ML estimates.

Crystal, Symmetry, Case, Functional, Remark, Result
Fe2VO5, Pnma, -, "ML-r2SCAN, quasi-harmonic to first order", -, mean linear thermal expansion at 300 K by r2SCAN 5.8 10⁻⁶/K
Hg2ZnTeSe2, R3m, -, ML-r2SCAN+rVV10, -, predicted band gap 0.00 eV
a-In₀.₆₂S₀.₂Ge₀.₁Te₀.₀₈, -, -, ML-r2SCAN+rVV10, a learned potential made the glass, Young's modulus 41.1 GPa
monoclinic NiGa₃Zn₄Ca₈, P2₁/m, -, ML-r²SCAN, -, formation energy -0.31 eV per atom
tetragonal AuNi₂Gd₂(210), P4mm, -, ML-r²SCAN, -, work function 3.31 eV
ErSi on Ge(001), -, -, ML-r2SCAN with HSE06 band edges, this method failed a lab check; 4f levels left out, electron barrier 0.37 eV
monoclinic SrBr₂F₈, P2₁, -, ML-r2SCAN+rVV10, -, formation energy -1.85 eV per atom
ScNbN2, P63/mmc, -, ML-PBEsol, -, shear modulus 205 GPa
GdTbGaAlO6, P21/c, -, ML-r²SCAN, -, static dielectric constant 18.8
Fm-3m LaTe(100) on I4/mcm Hf2Si(211), -, -, ML-r2SCAN+rVV10, this method failed a lab check, work of separation 1.70 J/m²
"interface of InAs with Hg₀.₄₃₇₅Zn₀.₁₂₅Mg₀.₄₃₇₅Se, pseudomorphic on InP(001)", -, -, ML-HSE06 + SOC, this method failed a lab check, electron barrier from the first layer into the second 0.19 eV
triclinic WNb₅Ca₄CsO₂₀, P1̄, -, ML-HSE06, -, electronic permittivity 3.56
amorphous Si71Mg17Ta12 oxide, -, -, ML-r²SCAN, a learned potential made the glass, formation energy -2.91 eV/atom
SnS₂ (0001) covered by RbI (100), -, -, ML-r2SCAN+rVV10, this method failed a lab check, work of separation 0.18 J/m²
a-Ta₀.₇Sr₀.₃O₂.₀₅, -, -, ML-r2SCAN+rVV10, a learned potential made the glass, density 6.94 g/cm³
ScSbO4, I-4m2, -, ML-r²SCAN, -, mean electron effective mass 0.45 electron masses
hexagonal CaSiTeO₆, P6₃22, bromine-for-oxygen substitution, ML-r2SCAN with HSE06 band edges, further charges may be stable, transition level above valence band (+1/0) 4.03 eV
orthorhombic SrGe (strontium monogermanide), Cmcm, (150) surface, ML-RPBE, -, adsorption energy of N by RPBE 0.20 eV
monoclinic WMoMg₆N₈, P2₁, -, ML-r2SCAN+rVV10, -, formation energy -1.04 eV per atom
NdZn (100) covered by HfSi (001), -, -, ML-r2SCAN+rVV10, this method failed a lab check, work of separation 2.70 J/m²
monoclinic CrNdOS₂, C2/m, -, ML-r²SCAN, without LO-TO splitting, highest zone-center phonon frequency 539 cm⁻¹
orthorhombic Ti₂Sc₆As, Immm, -, ML-r²SCAN, -, predicted band gap 0.00 eV
AuZn/6H-SiC (0001) metal-semiconductor junction, -, -, ML-r2SCAN with HSE06 band edges, this method failed a lab check, electron barrier 1.32 eV
Au (001)/TiSi (110) interface, -, -, ML-r2SCAN+rVV10, this method failed a lab check, work of separation 2.58 J/m²